ML estimates

formula, symmetry, system, functional, remark, result
amorphous Si95Ti5 oxynitride with 14% N, -, -, ML-r²SCAN, a learned potential made the glass, formation energy -2.61 eV atom⁻¹
monoclinic PtPd₃Ni₉Ta₃, P2₁/m, (10-1) surface, ML-r²SCAN, -, work function φ 4.64 eV